Na2Ho3O8 (P-1, triclinic) / ML-r²SCAN+U / Debye temperature: 339 K